# Machine-learning estimates for known or invented materials (not calculations)

Cs2Li2GeS4 (space group P-1) was studied in ML-HSE06, where its predicted bandgap equals 3.88 eV.

monoclinic Al15BC8S8 (space group C2) was studied in ML-HSE06, where its predicted bandgap equals 2.33 eV.